Calculated results with some random noise added

{"compound": "rhombohedral lanthanum aluminum oxide", "space_group": "R3̄c", "system": "Fe hopping between interstitial positions, q = 0", "method": "approximate r²SCAN", "remark": "At the highest saddle the closed shell isn't the lowest electronic state; If the spin changes on the way, to 2 unpaired electrons, the barrier in r2SCAN could be as low as 1.96 eV; If the spin changes on the way, to 2 unpaired electrons, the barrier in HSE06 could be as low as 1.80 eV", "3D migration barrier [eV]": 2.66}
{"compound": "hexagonal lanthanum(III) oxide", "space_group": "P3̄m1", "system": "B hopping between interstitial positions, q = +3", "method": "approximate r²SCAN", "remark": "The lowest form's or the saddle's largest moves, in the smaller cell and then in HSE06, add up to over 0.8 Å, so HSE06's value is less sure", "E_m in the (0 0 1) plane [eV]": 1.24}
{"compound": "zinc-blende ZnSe", "space_group": "F4̄3m", "system": "Co hopping between interstitial positions, q = +1, unpaired electrons: 2", "method": "approximate r²SCAN", "3D migration barrier [eV]": 0.51}
{"compound": "rutile stannic oxide", "space_group": "P4₂/mnm", "system": "vacancy-mediated Ga diffusion on the Sn sublattice, q = -5", "method": "approximate r²SCAN", "remark": "r2SCAN's barrier changed by -0.32 eV from the smaller supercell to the larger, so it may not be converged in the cell's size; The guest and the vacancy have formal charges of one sign, so they may repel, and be kept together only by the definition", "E_m along [0 0 1] [eV]": 2.34}
{"compound": "orthorhombic nickel monosilicide", "space_group": "Pnma", "system": "vacancy-mediated Mo diffusion on the Ni sublattice", "method": "approximate r²SCAN", "E_m along [0 1 0] [eV]": 2.26}
{"compound": "zinc-blende cadmium telluride", "space_group": "F4̄3m", "system": "Au hopping between interstitial positions, q = +1", "method": "approximate HSE06", "3D migration barrier [eV]": 0.02}
{"compound": "GaN", "space_group": "P63mc", "system": "Ar migration by the interstitial mechanism, wurtzite, charge 0", "method": "approximate r²SCAN", "E_m in the (0 0 1) plane [eV]": 1}
{"compound": "monoclinic hafnium dioxide", "space_group": "P2₁/c", "system": "Si hopping between interstitial positions, q = +4", "method": "approximate HSE06", "E_m in the (1 0 0) plane [eV]": 2.14}